A fitted model's guesses for possibly hypothetical materials (not calculations):

monolayer PtS2 on Ru(10-11) | ML-r2SCAN+rVV10 | unrelaxed W_sep 2.5 J m-2
monolayer arsenene on Ta(110) | ML-r2SCAN+rVV10 | unrelaxed W_sep 3.2 J m-2
1L antimony telluride contacted by ruthenium (10-11) | ML-r2SCAN+rVV10 | unrelaxed W_sep 3.0 J m-2
1L tin monoxide contacted by vanadium ditelluride | ML-r2SCAN+rVV10 | unrelaxed W_sep 0.2 J m-2
monolayer GeSe on Ni(100) | ML-r2SCAN+rVV10 | unrelaxed W_sep 3.5 J m-2
1L bismuth oxybromide contacted by platinum (111) | ML-r2SCAN+rVV10 | unrelaxed W_sep 0.5 J m-2
1L germanium monosulfide contacted by cobalt (10-10) | ML-r2SCAN+rVV10 | unrelaxed W_sep 2.9 J m-2
1L tin monosulfide contacted by yttrium (0001) | ML-r2SCAN+rVV10 | unrelaxed W_sep 4.3 J m-2